The numbers that follow are not calculations or measurements: all are machine-learned estimates of what the specified method would give. Some random noise has been added.

Modelling Sn substituting for Si at the interface of Y3Si5 on SiGe(110) (remark: an idealized interface) with estimated r²SCAN, one finds that the bulk-to-interface transfer energy (dopant energy at the best interface site minus that in the semiconductor) is about -0.1 eV.
In the case of a single Zn3V defect in diamond-cubic Ge (Fd-3m) after capturing interstitial H, the interstitial binding energy (relative to the existing neutral cluster and a distant neutral interstitial, positive if bound) from estimated HSE is 2.05 eV.
For reference, the estimated r²SCAN segregation energy (minimum dopant energy over interface sites minus its energy within the semiconductor) for an extra Nb atom between lattice sites at the junction of Mo (bcc) and Si(111) (remark: an idealized interface) is -2.1 eV.
Turning to interstitial Au next to interstitial Na in 3C-SiC (F-43m), the estimated HSE pairing energy (> 0 is attractive) for neutral defects amounts to 2.8 eV.
The table lists the estimated HSE E_bind for neutral pair from neutral constituents (isolated defects minus complex) for the Ni_i-Li_Si associate in zincblende SiGe (atomically ordered alloy) as about 2.1 eV.
The predicted binding energy of the complex for neutral defects (energy released on pairing) for a pair made of a Co interstitial defect and Si replacing Sb (Co_i–Si_Sb) in zinc-blende GaSb (F-43m), using estimated HSE, is about 1.2 eV.
The binding energy of the complex (neutral defects, isolated defects minus complex) obtained with estimated HSE for Ta_i–Zn_i in c-boron nitride is about 1.9 eV.
For Al occupying one Mo site adjacent to a single Au adatom in MoSe2 monolayer, estimated HSE gives the pair stabilization energy (energy saved by combining two neutral defects into a neutral complex) as about 1.43 eV.
Here the interfacial work of separation for the Al3Sc(111)/TaSi2(0001) (C40 structure) boundary decorated with 1.0e15 F atoms per square centimetre (remark: this method has passed no lab check, and failed one on pairs that react) is given by estimated r²SCAN+rVV10 as about 0.9 J/m².
The estimated r²SCAN number for the bulk-to-interface segregation energy of interstitial W sitting between the Zn (hcp) film and the Si(110) surface (remark: an idealized interface) is about -2.2 eV.
The estimated r²SCAN functional places the segregation energy (energy change on moving the dopant from inside the semiconductor to its most stable interface site) for a single S interstitial at the Ge(110) face beneath a layer of Os (remark: an idealized interface) at about -1.8 eV.
Going by estimated HSE, the binding energy (neutral pair from neutral constituents, isolated defects minus complex) for the selenium-gallium pair (Se(Ge)–Ga(Ge)) in Ge should be about 1.9 eV.
Entry for the (F_Si–N_i) defect complex in zinc-blende Si0.5Ge0.5 (ordered alloy): estimated HSE E_bind (neutral defects, positive = bound) = 2.3 eV.
With the estimated r²SCAN+rVV10 functional, the separation energy per unit area (after relaxation, impurity kept on the side that minimizes the energy) for the In(101)/ZrC(110) (rock salt structure) stack with H at a coverage of 1.00 ML between the layers (remark: this method has passed no lab check, and failed one on pairs that react) works out to 0.9 J/m².
For the dopant segregation energy for substitutional Al in the interfacial region of La/Ge(111) (remark: an idealized interface), the estimated r²SCAN value is -1.6 eV.
